Surrogate-model predictions

{"compound": "SiC", "space_group": "F-43m", "system": "interstitially diffusing Zn in charge state 0, 3C", "method": "ML-predicted r2SCAN", "migration energy [eV]": 2.08}